Estimated by a model fitted to DFT

Q: What does surrogate r2SCAN+rVV10 give for Os(0001) on Ti-ended Ti2AlN(0001) (211 MAX structure) (remark: this method has passed no lab check, and failed one on pairs that react)?
A: The interface separation energy is 5.99 J/m2.

Q: What does surrogate r2SCAN+rVV10 give for orthorhombic Pb3O4 (100) with a trirutile Bi2MgO6 (110) overlayer?
A: The work of separation per unit area is 0.95 J/m2.

Q: What does surrogate r2SCAN+rVV10 give for Im-3m Nb(110) on P63mc GaN(11-20) (remark: this method failed a lab check: work of separation)?
A: The work of separation per unit area is 3.03 J/m2.

Q: What does surrogate r2SCAN+rVV10 give for cubic Cs2SnCl6 (111) with a cubic Rb2O (111) overlayer?
A: The work of separation per unit area is 0.43 J/m2.